crystal, space group, method, largest principal plasma frequency [eV]
Sr₂Rh₂Au, Cmce, ML-r²SCAN, 3.5
Sc3Ta5Ti2, Imma, ML-r²SCAN, 3.1
In₁₂Ga₆N₅Cl₁₀O₃, P3m1, ML-r²SCAN, 1.7
Zr₂TiAgO, Fmmm, ML-r²SCAN, 3.0
BaZn₅In₇, Imm2, ML-r²SCAN, 6.1
Co12Sb3TeRh16, Amm2, ML-r²SCAN, 3.8
LaCdTl, P6₃/mmc, ML-r²SCAN, 3.4
NaBeNi₁₅Sb₂, R3m, ML-r²SCAN, 2.8
Ce2AlGe2, C2/c, ML-r²SCAN, 2.4
GaInO₂, P2/c, ML-r2SCAN+U, 2.5
Pt₅AlP₂, Immm, ML-r²SCAN, 4.3
CrGe2Te6, C2/m, ML-r2SCAN+rVV10, 3.3
Ti₂VSb₂, P4/mbm, ML-r²SCAN, 2.1
Ta₈VGe₂Mo₃S₂₄, P6₃/mmc, ML-r²SCAN, 1.7
LaAu₂Ga₂, P4/nmm, ML-r2SCAN+rVV10, 5.3
V4P3, Cmcm, ML-r²SCAN, 2.2